These calculated values have been blurred a little, so none is exact

formula & space group & case & method & remark & result \\
\hline
GeO2 & P42/mnm & Cl_O bound to a nearest-neighbour O vacancy in charge state +1, rutile & approximate r2SCAN & - & migration barrier (in all three dimensions) 4.24 eV \\
Si & Fd-3m & interstitially diffusing As carrying total charge -1, diamond-cubic & approximate r2SCAN & - & migration energy (in all three dimensions) 0.61 eV \\
HfO2 & Pca21 & mobile interstitial La [+3], polar orthorhombic & approximate r2SCAN & In r2SCAN a form with the displaced host atom further from the guest, or the host further rearranged, lies up to 0.3 eV below the lowest compact form; The r2SCAN search in 96 sites also met a path whose top is at only about 2.9 eV & long-range migration barrier (along [0 0 1]) 3.46 eV \\
Si3N4 & P63/m & interstitial Hf diffusion, β-phase, charge +2, unpaired electrons: 2 & approximate HSE06 & - & migration barrier (along [0 0 1]) 0.65 eV \\
SiC & P63mc & Ga_Si–V_Si complex carrying total charge -2, 4H, unpaired electrons: 3 & approximate r2SCAN & The lowest form has the vacancy as far from the guest as the definition allows, so they may repel, and be kept together only by the definition; At the lowest form or the saddle a carrier is only weakly bound, and spreads over much of the supercell; If the spin changes on the way, to 1 unpaired electrons, the barrier in r2SCAN could be as low as 3.64 eV; If the spin changes on the way, to 1 unpaired electrons, the barrier in HSE06 could be as low as 3.52 eV & hopping barrier for long-range diffusion (within the (0 0 1) plane) 3.9 eV \\
wurtzite AlN & - & Ge(i) with charge 0 & approximate r2SCAN & - & migration enthalpy (within the (0 0 1) plane) 1.29 eV \\
Ta & Im-3m & Pd hopping via vacancies, bcc, on Ta's site, paired with a vacancy of Ta & approximate r2SCAN & - & migration barrier (in all three dimensions) 1.57 eV \\
fcc Ni & - & Ni-site Re with an adjacent Ni vacancy & approximate r2SCAN & - & migration enthalpy (in all three dimensions) 1.72 eV \\
wurtzite GaN & - & interstitially diffusing W carrying total charge +3, unpaired electrons: 1 & approximate r2SCAN & - & kinetic barrier to long-range diffusion (within the (0 0 1) plane) 1.74 eV \\
wurtzite BeO & - & Ti_Be + V_Be complex, q = 0 & approximate HSE06 & - & activation energy for migration (within the (0 0 1) plane) 2.52 eV \\
bcc Nb & - & interstitially diffusing C & approximate r2SCAN & - & kinetic barrier to long-range diffusion (in all three dimensions) 1.61 eV \\
ZrO2 & P21/c & mobile interstitial Ti carrying total charge +4, monoclinic & approximate r2SCAN & - & migration barrier (along [1 0 1]) 2.27 eV \\
rock-salt TaC & - & Mo_Ta with a neighbouring V_Ta & approximate r2SCAN & The lowest form has the vacancy as far from the guest as the definition allows, so they may repel, and be kept together only by the definition & migration barrier (in all three dimensions) 4.83 eV \\
Al & Fm-3m & migration of interstitial He, fcc & approximate r2SCAN & - & diffusion barrier (in all three dimensions) 0.16 eV \\
Y2O3 & Ia-3 & +3 state of interstitial Fe, bixbyite, unpaired electrons: 5 & approximate r2SCAN & - & hopping barrier for long-range diffusion (in all three dimensions) 1.47 eV \\
Hf0.5Zr0.5O2 in hafnia's polar orthorhombic form, with Hf and Zr in alternate (001) planes & - & Be_int carrying total charge +2 & approximate HSE06 & - & migration barrier (along [1 0 0]) 0.9 eV \\
TiSi2 & Fddd & Ta_Ti–V_Ti complex, C54 & approximate r2SCAN & - & migration energy (in all three dimensions) 4.5 eV \\
Si2N2O & Cmc21 & interstitial Ar diffusion, orthorhombic, charge 0 & approximate r2SCAN & - & rate-limiting migration barrier (along [0 0 1]) 0.44 eV \\
GaSb & - & substitutional Be on the Ga sublattice diffusing with a Ga vacancy in the -4 charge state, zinc-blende & approximate r2SCAN & The guest and the vacancy have formal charges of one sign, so they may repel, and be kept together only by the definition & migration barrier (in all three dimensions) 1.66 eV \\
rutile TiO2 & - & +1 state of Na interstitial & approximate HSE06 & - & activation energy for migration (along [0 0 1]) 0.23 eV \\
La2O3 & - & Si on interstitial sites with charge +4, hexagonal & approximate HSE06 & The lowest form's or the saddle's largest moves, in the smaller cell and then in HSE06, add up to over 0.8 Å, so HSE06's value is less sure & activation energy for migration (within the (0 0 1) plane) 2.48 eV \\
HfSiO4 & - & interstitially diffusing Ag in the +1 charge state, zircon-type & approximate r2SCAN & - & migration barrier (along [0 0 1]) 0.04 eV \\
CaF2 & Fm-3m & Pd interstitial [+2], fluorite-type, unpaired electrons: 2 & approximate r2SCAN & r2SCAN's barrier changed by -0.37 eV from the smaller supercell to the larger, so it may not be converged in the cell's size & diffusion barrier (in all three dimensions) 2.05 eV \\
CdTe & F-43m & As on the Te site paired with a Te vacancy, q = +1, zinc-blende & approximate HSE06 & - & long-range migration barrier (in all three dimensions) 1.85 eV \\